Approximate values: calculated results with some random noise added.

Modelling Mg_Hf–Nb_Hf in baddeleyite-type HfO₂ (remark: the host may rearrange around Mg_Hf–Nb_Hf(+1)) with approximate PBE0, one finds that the E_bind (positive = bound) for (Mg_Hf–Nb_Hf)¹⁺ formed from Mg_Hf⁰ + Nb_Hf¹⁺ is 0.18 eV.
Result for P_Si–Hᵢ in zircon-type HfSiO₄ (remark: the host may rearrange around P_Si–H_i(-6); some electrons of P_Si–H_i(-6) may be the host's own; P_Si–H_i(-6) may not be converged), approximate HSE level, metastable trap depth Ec − Et (5-/6-): about 1.41 eV.
Going by approximate r²SCAN, the relative energy when substituting for Si in the first Si atomic layer (main interface site = 0) for substitutional Te on Ge or Si sites at the Si/Si₀.₇₅Ge₀.₂₅(001) heterointerface (sheet concentration of 1.66×10¹⁴ atoms/cm²) (remark: the alloy is an ordered stand-in) should be about 0.02 eV.
Within the approximate r2SCAN+rVV10 with HSE06 band edges approximation, the valence band lineup (CaZn₂As₂ measured from PtP₂) for CaZn₂As₂(10-11) (P-3m1) grown on PtP₂(100) (Pa-3) takes the value about 1.07 eV.
For V_Be-mediated Ti_Be diffusion in wurtzite BeO (neutral), the highest transition state energy for dopant hopping at the approximate r²SCAN level of theory is 0.81 eV.
For As for Si in plane 4 (site 6, with 4 Si as neighbours) at a contact of amorphous Ti0.50Si0.50 on Si, wide sample 6, the shift in the Schottky barrier for electrons at the approximate r2SCAN (VASP, relaxed) level of theory is -0.33 eV.
With the approximate r2SCAN+rVV10 with HSE06 band edges functional, the conduction band lineup (WSeTe measured from BiTeI) for a WSeTe/BiTeI heterobilayer (remark: unreliable, as it has next to no gap) works out to 2.1 eV.
For O in place of N at the interface of Al0.25Ga0.75N on GaN(0001) (2.85×10¹⁴ per cm²), the partition energy in Al₀.₂₅Ga₀.₇₅N relative to GaN at the approximate HSE level of theory is about 0.00 eV.
The value we adopt for the approximate r²SCAN energy of segregation to the interface from within Al₀.₂₅Ga₀.₇₅As of Cl as an interstitial at the interface of Al0.25Ga0.75As on GaAs(001) (1.56×10¹⁴ per cm²) is -0.04 eV.
Estimated segregation energy from bulk Ge for GaAs on Ge(110) with Se incorporated on Ge sites at the interface (sheet concentration of 1.46×10¹⁴ atoms/cm²) (approximate HSE): about -0.46 eV.
For Al_Hf–Y_Hf in ordered Hf₀.₅Zr₀.₅O₂ (No. 7, chemically ordered alloy), the E_bind (positive = bound) for (Al_Hf–Y_Hf)²⁻ formed from Al_Hf¹⁻ + Y_Hf¹⁻ at the approximate PBE0 level of theory is about -0.03 eV.
In the approximate HSE description of interstitial argon (Arᵢ) diffusion in diamond-cubic C (neutral) (remark: At the highest saddle the closed shell isn't the lowest electronic state), the migration barrier in all three dimensions is about 3.13 eV.
The entry for Mn on Ga's site next to interstitial Be in wurtzite GaN (P63mc) records the approximate r²SCAN trap level Et − Ev (3+/2+) as 0.2 eV.
At the approximate HSE level, the E_bind (positive = bound) for neutral defects for Ca_La–Mg_Al in rhombohedral LaAlO₃ (No. 167) is 0.01 eV.
The approximate r2SCAN+rVV10 with HSE06 band edges functional places the valence band lineup (Mo₀.₇₅W₀.₂₅Te₂ measured from MoTeS) for a MoTeS/Mo₀.₇₅W₀.₂₅Te₂ heterobilayer (remark: this method failed a lab check: barrier for holes) at 1.25 eV.
Approximate HSE06+SOC | substitutional S on Si site 1 of plane 1, with 4 Si nearest neighbors, in sample 3 of an amorphous Ni₀.₅₀Si₀.₅₀ contact to Si | dopant segregation energy referenced to the bulk | about -1.7 eV
Entry for Pd migration by the vacancy mechanism in Cu (Fm-3m, fcc, on Cu's site, paired with a vacancy of Cu): approximate r²SCAN diffusivity activation energy EA = about 2.27 eV.
Here the conduction band lineup (GdTaO₄ measured from HfZrO₄) for GdTaO₄(001) (P2/c) grown on HfZrO₄(001) (P-1) [baddeleyite (001)] (remark: 4f levels left out) is given by approximate r2SCAN+rVV10 with HSE06 band edges as -0.09 eV.
